Machine-learning estimates, not calculations

| crystal | functional | remark | ideal work of separation [J/m²] |
|---|---|---|---|
| cubic AlP (110) with a tetragonal CoSn$_{2}$ (100) overlayer | surrogate r2SCAN+rVV10 | this method failed a lab check: work of separation | 0.78 |
| P63mc CdSe(10-10) on Pa-3 RuTe2(100) | surrogate r2SCAN+rVV10 | - | 0.52 |
| P42/mnm RuO2(110) on Fm-3m Na2Te(111) | surrogate r2SCAN+rVV10 | this method failed a lab check: work of separation | 0.64 |
| hexagonal Zr (10$\bar{1}$0) with a B2 NdCd (110) overlayer | surrogate r2SCAN+rVV10 | - | 2.56 |
| CuZn (110) bonded to NiSi$_{2}$ (110) (fluorite structure) | surrogate r2SCAN+rVV10 | this method has passed no lab check, and failed one on pairs that react | 2.68 |
| α-W (110) with a tetragonal Zr$_{2}$Ni (211) overlayer | surrogate r2SCAN+rVV10 | - | 5 |
| D019 Ti$_{3}$Al (0001) with a face-centered cubic Au (111) overlayer | surrogate r2SCAN+rVV10 | - | 4.01 |
| tetragonal Nb$_{3}$B$_{2}$ (100) with a C11b TaNi$_{2}$ (110) overlayer | surrogate r2SCAN+rVV10 | - | 4.96 |
| Cmmm BiTi8O7(010) on P-3m1 CaZn2As2(10-11) | surrogate r2SCAN+rVV10 | this method failed a lab check: work of separation | 0.84 |
| orthorhombic Si$_{2}$N$_{2}$O (110) with a cubic Nb$_{3}$Al$_{2}$C (100) overlayer | surrogate r2SCAN+rVV10 | this method failed a lab check: work of separation | 2.75 |
| Fm-3m NiSi2(111) on Fm-3m ScSe(100) | surrogate r2SCAN+rVV10 | - | 1.58 |
| orthorhombic Rh$_{2}$S$_{3}$ (001) with a face-centered cubic Au (100) overlayer | surrogate r2SCAN+rVV10 | this method failed a lab check: work of separation | 1.79 |
| Im-3m Ra(100) on Pm-3m NdHg(110) | surrogate r2SCAN+rVV10 | - | 0.97 |
| tetragonal Ba$_{4}$Sb$_{2}$O (101) with a B2 ThTe (110) overlayer | surrogate r2SCAN+rVV10 | this method failed a lab check: work of separation | 0.82 |
| monoclinic NbSe$_{3}$ (001) with a cubic YPt$_{3}$ (110) overlayer | surrogate r2SCAN+rVV10 | - | 2.11 |
| Fm-3m Pd(100) on Cmc21 Bi2SiO5(100) | surrogate r2SCAN+rVV10 | this method failed a lab check: work of separation | 1.61 |
| cubic FeRh (110) with a Td-TaIrTe$_{4}$ (001) overlayer | surrogate r2SCAN+rVV10 | - | 1.28 |
| D88 Ti$_{5}$Si$_{3}$ (10$\bar{1}$0) with a cubic AuZn (100) overlayer | surrogate r2SCAN+rVV10 | - | 3.52 |
| hexagonal MnTe (0001) with a CrB-type TaB (111) overlayer | surrogate r2SCAN+rVV10 | this method failed a lab check: work of separation | 1.43 |
| trigonal MgBr$_{2}$ (0001) with a Cu3Au-type NbIr$_{3}$ (100) overlayer | surrogate r2SCAN+rVV10 | this method failed a lab check: work of separation | 0.33 |
| tetragonal PbTiO$_{3}$ (210) with a rhombohedral Ni$_{3}$S$_{2}$ (01$\bar{1}$2) overlayer | surrogate r2SCAN+rVV10 | this method failed a lab check: work of separation | 0.95 |
| Fm-3m Pt(100) on P4/mmm CuAu(110) | surrogate r2SCAN+rVV10 | - | 3.68 |
| I-42d AgInS2(101) on P4/nmm AcOBr(001) | surrogate r2SCAN+rVV10 | - | 0.24 |
| P63/mmc AgCoO2(10-10) on R-3m CuGaO2(01-12) | surrogate r2SCAN+rVV10 | - | 1.41 |